Estimated by a model fitted to DFT

ML-HSE06 run on 4H-SiC (P63mc), nearest-neighbor pair of substitutional tungsten on the silicon sublattice and silicon replacing a carbon atom finished: reaction energy gain for Si_C(0) + W_Si(-1) → Si_C–W_Si(-1) = 0.82 eV
ML-predicted HSE06 run on monoclinic HfO2, substitutional Y on the Hf site neighboring the vanadium interstitial finished: binding energy (positive if they attract) (Fermi level at the host's own trapped hole's level) = 0.41 eV
surrogate HSE06 run on wurtzite GaN, first-neighbour pair formed by Br occupying one N site and a single Be interstitial (remark: shallow levels aren't counted) finished: +4/+2 charge-state transition energy above the VBM = 1.98 eV
estimated r2SCAN run on Si (Fd-3m), C_Si–V_Si pair carrying total charge +2, diamond-cubic finished: migration energy = 2.48 eV